Estimates for ideal, clean interfaces

surrogate r2SCAN+rVV10 gives Pd<sub>7</sub>Se<sub>2</sub> (001) (P2<sub>1</sub>/c)/LuRh<sub>2</sub> (110) (Fd-3m) an interface separation energy of 3.42 J/m^2.
surrogate r2SCAN+rVV10 gives Tm (10-11) (P6<sub>3</sub>/mmc)/HfIr<sub>3</sub> (100) (Pm-3m) an interface separation energy of 5.04 J/m^2.
surrogate r2SCAN+rVV10 gives HfTe<sub>2</sub> (0001) (P-3m1)/Hf<sub>2</sub>Ge (101) (I4/mcm) an interface separation energy of 1 J/m^2.
surrogate r2SCAN+rVV10 predicts that MoC (10-10) (P-6m2)/CuBSe<sub>2</sub> (110) (I-42d) (remark: this method failed a lab check: work of separation) has an interface separation energy of 1.49 J/m^2.